Approximate values: calculated results with some random noise added.

The approximate hybrid DFT (HSE06) number for the energy barrier for three-dimensional migration of interstitial Co (Co(i)) diffusion in C (Fd-3m, no. 227, diamond-cubic, q=+1, unpaired electrons: 2) is 1.15 eV.
The approximate HSE06 with spin–orbit coupling data give the E_seg (bulk → site) for the arsenic impurity occupying silicon site 1 in plane 2, surrounded by 4 Si, at an amorphous Ti0.50Si0.50 contact on silicon (sample 1) as about -0.8 eV.
Based on approximate hybrid DFT (HSE06), the metastable E_CBM - E(+3/+2) for a defect pair of a C dopant on an O site and a Zr dopant on a Hf site in o-HfO2 (Pca2_1, no. 29) is estimated at 3.35 eV.
System: the Pt2Si(101) [I4/mmm]/MoO3(100) [Pnma] contact (remark: this method failed a lab check: a barrier's change between two metals on one substrate); functional: approximate r²SCAN+rVV10 with HSE06 band edges; Schottky barrier Φn: 0.75 eV.
For the S–vacancy pair in Ge, we find the approximate hybrid DFT (HSE06) Eb (isolated defects minus complex) for neutral pair from neutral constituents to be 2.66 eV.
Within approximate hybrid DFT (HSE06), the Eb (isolated defects minus complex) for (Te(As)–H(i))^{+2} formed from Te(As)^{+1} + H(i)^{+1} for a defect pair of a Te dopant on an As site and a H interstitial in AlAs (remark: Te_As–H_i(+2) is lower with its parts further apart) comes to -0.59 eV.
For the Ti impurity in Cu at T = 900 K, the approximate DFT (r2SCAN) most negative segregation energy is about -0.55 eV.
When a defect pair of a vacancy on the O sublattice and a H interstitial in alpha-quartz GeO2 is treated with approximate hybrid DFT (HSE06), the metastable E_CBM - E(+2/+1) is 4.45 eV.
In this work, the energy barrier for three-dimensional migration for interstitial K (K(i)) diffusion in GaSb (q=+1) at the approximate DFT (r2SCAN) level is 1.64 eV.
The change in the band offsets of In0.5Al0.5As relative to InP that approximate hybrid DFT (HSE06) assigns to N incorporated on As or P sites at the In0.5Al0.5As/InP(001) heterojunction interface (1.43×10¹⁴ per cm²) is 0.00 eV.
Property: peak energy of the highest guest-atom jump; system: V(O)-mediated F(O) diffusion in LiTaO3 (R3c, no. 161, rhombohedral, q=+3) (remark: The guest and the vacancy have formal charges of one sign, so they may repel, and be kept together only by the definition); approximate hybrid DFT (HSE06) value: about 0.92 eV.
This section concerns V(N)-mediated S(N) diffusion in TaN (P-6m2, no. 187, WC-type), whose peak energy of the highest guest-atom jump in approximate DFT (r2SCAN) is 5.17 eV.
This section concerns a film of Se(10-10) [P3_121] on Cu2CdGeS4(110) [Pmn2_1], whose ΔEv (Se relative to Cu2CdGeS4) in approximate r²SCAN+rVV10 with HSE06 band edges is -0.11 eV.
If you need the Eb (isolated defects minus complex) for neutral pair from neutral constituents for a defect pair of a Cd dopant on a Ga site and a Li dopant on a Ga site in GaN (remark: the host may rearrange around Cd_Ga–Li_Ga(0)), approximate hybrid DFT (HSE06) gives 1.2 eV.
As for a defect pair of a Si dopant on a Ge site and a vacancy on the Ge sublattice in rutile GeO2 (remark: Si_Ge–v_Ge(+2) can rearrange into a lower defect; Si_Ge–v_Ge can rearrange into a lower defect), the metastable E_CBM - E(+2/+1) with approximate hybrid DFT (HSE06) comes out at about 3.6 eV.
When F as an interstitial at the interface of Si0.5Ge0.5 on Si(111) (1.95×10¹⁴ per cm²) (remark: the alloy is an ordered stand-in) is treated with approximate hybrid DFT (HSE06), the E(impurity at interface) − E(impurity in bulk Si) is 0.01 eV.
Our approximate DFT (r2SCAN) estimate of the activation energy of diffusion for Ru migration by the vacancy mechanism in Nb (Im-3m, bcc, on Nb's site, paired with a vacancy of Nb) is 4.00 eV.
